Rough figures, taken from calculations and perturbed at random.

In this work, the segregation energy (from the interior of GaAs) for S replacing As at the interface between Al0.5Ga0.5As and the GaAs(001) substrate (1.56×10¹⁴ cm⁻²) at the approximate r²SCAN level is -0.2 eV.
Estimated segregation energy from the bulk for the Ga dopant occupying Si site 2 in layer 4 of an amorphous Ni0.50(Si,Ge)0.50 contact to Si0.5Ge0.5 (2 Ge and 2 Si nearest neighbors, sample 1) (approximate r2SCAN (VASP, relaxed)): about -0.2 eV.
This section concerns tellurium substituted for arsenic or phosphorus at the interface between In0.5Al0.5As and the InP(001) substrate (0.72×10¹⁴ cm⁻²), whose segregation energy (from the interior of In0.5Al0.5As) in approximate r²SCAN is -0.16 eV.
The entry for a nearest-neighbor Zn(Ga)–Ga(i) pair in wurtzite GaN (remark: Zn_Ga–Ga_i(+2) has rearranged away from the named sites) records the approximate r²SCAN binding energy (positive if they attract) (Zn_Ga(-1) + Ga_i(+3) → Zn_Ga–Ga_i(+2)) as 3.22 eV.
In the case of the Rh3Se8/InGaAs2(001) interface (remark: this method failed its lab check), the hole barrier from approximate r2SCAN with HSE06 band edges is 0.82 eV.
Applied to a nearest-neighbor O(N)–V(N) pair in Si2N2O (Cmc2_1) (remark: v_N can rearrange into a lower defect), approximate PBE0 gives the binding energy (positive if they attract) (O_N(-1) + v_N(-1) → O_N–v_N(-2)) as 0.72 eV.
Turning to Re migration by the vacancy mechanism in Mo (Im-3m, bcc, on Mo's site, paired with a vacancy of Mo), the approximate r²SCAN solute-vacancy binding energy (positive if they attract) amounts to about 0.22 eV.
Note on Mn migration by the vacancy mechanism in Ag (Fm-3m, fcc, on Ag's site, paired with a vacancy of Ag): activation energy of diffusion with approximate r²SCAN is about 1.9 eV.
We report the approximate PBE0 transition level above valence band (+2/-1) for a nearest-neighbor V(In)–V(O) pair in bixbyite In2O3 (Ia-3) (remark: the host may rearrange around v_In–v_O(+2)) as about 1.98 eV.
